Neural-network predictions for possibly hypothetical materials (not simulated directly)

| Formula | Space group | Method | Reflectance below the gap |
|---|---|---|---|
| RbMnH$_2$S$_2$O$_6$Br | P2/c | ML-r2SCAN meta-GGA | 0.0603 |
| TlFe2Se3 | Cmcm | ML-HSE06 hybrid DFT | 0.238 |
| Mn16GeSi15O48 | P1 | ML-r2SCAN+U and HSE06 | 0.071 |
| MoLa$_3$O$_7$ | P2$_1$/m | ML-HSE06 hybrid DFT | 0.132 |
| Dy2FeSe4 | Fd-3m | ML-HSE06 hybrid DFT | 0.187 |
| In$_2$Ba$_3$Te$_5$Cl$_2$ | C2/m | ML-r2SCAN meta-GGA | 0.169 |
| VY$_2$Se$_4$ | P2$_1$2$_1$2$_1$ | ML-HSE06 hybrid DFT | 0.217 |
| PbSi4O9 | Im-3m | ML-HSE06 hybrid DFT | 0.0678 |
| HgBAsO4F | Cc | ML-r2SCAN meta-GGA | 0.088 |
| InRbGeTe$_4$ | I$\bar{4}$ | ML-HSE06 hybrid DFT | 0.198 |
| SrYMg4GaO8 | P4mm | ML-r2SCAN meta-GGA | 0.093 |
| ZrAgKS$_3$ | P2$_1$/m | ML-r2SCAN and r2SCAN+rVV10 | 0.178 |
| Cu$_2$GeMoO$_6$ | P2$_1$/m | ML-HSE06 hybrid DFT | 0.163 |
| Sn$_4$CuO$_9$ | C2 | ML-HSE06 hybrid DFT | 0.111 |
| Si$_{12}$B$_{13}$O$_{24}$N$_{13}$ | P$\bar{6}$ | ML-HSE06 hybrid DFT | 0.0547 |
| HfMg$_6$S$_8$ | Fm$\bar{3}$m | ML-r2SCAN meta-GGA | 0.153 |
| MgPtTeO6 | P-31c | ML-HSE06 hybrid DFT | 0.122 |
| neodymium scandate | Pnma | ML-r2SCAN meta-GGA | 0.129 |
| Ag$_4$Sc$_3$LuGe$_4$Te$_{16}$ | Cc | ML-HSE06 hybrid DFT | 0.266 |
| IrSrO$_5$ | P$\bar{1}$ | ML-HSE06 hybrid DFT | 0.197 |
| MgSr$_2$SO$_6$ | I4/m | ML-r2SCAN meta-GGA | 0.086 |
| BaCoW$_2$O$_8$ | R$\bar{3}$ | ML-r2SCAN+U and HSE06 | 0.095 |
| LuGa11Al4P16 | I-42m | ML-r2SCAN and r2SCAN+rVV10 | 0.247 |
| SrAlB3O7 | Cmme | ML-r2SCAN meta-GGA | 0.074 |
| ScAgS$_2$ | R$\bar{3}$m | ML-HSE06 hybrid DFT | 0.185 |
| NaCaBiF6 | P3 | ML-r2SCAN meta-GGA | 0.0581 |
| Bi$_2$ScYTe$_2$Se$_{12}$ | P$\bar{1}$ | ML-HSE06 hybrid DFT | 0.298 |
| RbCrGeSe2S2 | R3 | ML-r2SCAN meta-GGA | 0.172 |
| CeMnAsO | P4/nmm | ML-r2SCAN+U and PBEsol+U | 0.298 |
| AlGaMgTe$_4$ | P4/nbm | ML-r2SCAN and r2SCAN+rVV10 | 0.210 |
| AuF$_4$ | Fdd2 | ML-HSE06 hybrid DFT | 0.101 |
| WRbKO$_4$ | Pnma | ML-HSE06 hybrid DFT | 0.0503 |